# A fitted model's guesses for real and hypothetical materials (not simulated directly)

When an In0.4375Ga0.5625As/In0.5625Al0.4375P heterostructure grown on GaSb(110) is calculated with ML-HSE06 + spin-orbit coupling (remark: this method failed a lab check), the VBM of the first layer relative to the second layer is 0.5 eV.

When rhombohedral Zr2SeClF [R-3m] is calculated with ML-r2SCAN+D4, the ΔH_f is -2.1 eV/atom.

When GaN covered by Zr0.6Y0.4O1.8 is calculated with ML-r2SCAN with hybrid band edges (remark: a learned potential made the glass; this method failed a lab check), the conduction band discontinuity (insulator relative to the semiconductor) is 1.4 eV.

We ran ML-r2SCAN+rVV10 with HSE06 band edges on P-3m1 SrMg2N2(0001)/C2/m Gd3BiO3(001) (remark: 4f levels left out) and found that its VBM of the film relative to the substrate is -2.2 eV.